Surrogate-model predictions

Fm-3m LaMg3(110) on P6/mmm ZrB2(10-11) by ML-r2SCAN+rVV10 → work of separation 2.47 J/m²
film of Co₂MnSn(111) [Fm-3m] on Ta(110) [Im-3m] by ML-r2SCAN+rVV10 → work of separation 4.96 J/m²
CuZn(110)/RuO₂(110) stack by ML-r2SCAN+rVV10 (remark: this method has passed no lab check, and failed one on pairs that react) → work of separation 2.01 J/m²
film of Mg(10-10) [P6₃/mmc] on TiGe₂(111) [Fddd] by ML-r2SCAN+rVV10 → work of separation 1.54 J/m²
Fm-3m Au(111) on P21/m In6S7(100) by ML-r2SCAN+rVV10 (remark: this method failed a lab check: work of separation) → work of separation 1.06 J/m²
Na(110)/ZrSi₂(001) stack by ML-r2SCAN+rVV10 (remark: this method has passed no lab check, and failed one on pairs that react) → work of separation 1.05 J/m²
C2/m Hf2Te(100) on P63/mmc Mg(10-11) by ML-r2SCAN+rVV10 → work of separation 1.49 J/m²
film of LaPb₃(100) [Pm-3m] on KF(100) [Fm-3m] by ML-r2SCAN+rVV10 (remark: this method failed a lab check: work of separation) → work of separation 0.42 J/m²
film of Hf(10-11) [P6₃/mmc] on In(001) [I4/mmm] by ML-r2SCAN+rVV10 → work of separation 2.72 J/m²
film of Hf(10-10) [P6₃/mmc] on TiSb₂(110) [I4/mcm] by ML-r2SCAN+rVV10 → work of separation 3.14 J/m²
film of Hf₂Si(101) [I4/mcm] on BN(110) [F-43m] by ML-r2SCAN+rVV10 (remark: this method failed a lab check: work of separation) → work of separation 1.92 J/m²
Pnma SrSnO3(010) on Pnma CsPbBr3(010) by ML-r2SCAN+rVV10 → work of separation 1.08 J/m²
film of Ba₂BiSbO₆(10-14) [R-3] on BaSnO₃(110) [Pm-3m] by ML-r2SCAN+rVV10 → work of separation 2.55 J/m²
film of YIr₂(111) [Fd-3m] on VIr₃(111) [Pm-3m] by ML-r2SCAN+rVV10 → work of separation 4.24 J/m²
film of SrPd₂(100) [Fd-3m] on Co(0001) [P6₃/mmc] by ML-r2SCAN+rVV10 → work of separation 2.49 J/m²
film of SrRuO₃(010) [Pnma] on SrSb₂O₆(10-12) [P-31m] by ML-r2SCAN+rVV10 (remark: this method failed a lab check: work of separation) → work of separation 1.82 J/m²
P-3m1 PtTe2(0001) on Fm-3m GeTe(100) by ML-r2SCAN+rVV10 (remark: this method failed a lab check: work of separation) → work of separation 0.38 J/m²
film of MoSi₂(001) [I4/mmm] on NaRhO₂(10-14) [R-3m] by ML-r2SCAN+rVV10 (remark: this method failed a lab check: work of separation) → work of separation 3.6 J/m²
RuAl(110)/TiAl-terminated Ti₃AlC(111) stack by ML-r2SCAN+rVV10 (remark: this method has passed no lab check, and failed one on pairs that react) → work of separation 4.83 J/m²
P-3m1 Ge2Sb2Te5(0001) on R-3 ZnGeO3(0001) by ML-r2SCAN+rVV10 → work of separation 0.42 J/m²
film of HfRu(110) [Pm-3m] on InTe(111) [Fm-3m] by ML-r2SCAN+rVV10 → work of separation 1.99 J/m²
V(110)/YF₃(010) stack by ML-r2SCAN+rVV10 (remark: this method failed a lab check: a work of adhesion's change between two substrates) → work of separation 0.76 J/m²
Pm-3m HoMg(100) on I4/mcm Zr2Si(101) by ML-r2SCAN+rVV10 → work of separation 2.55 J/m²
film of ZrSi₂(010) [Cmcm] on ZrH₂(112) [I4/mmm] by ML-r2SCAN+rVV10 → work of separation 2.74 J/m²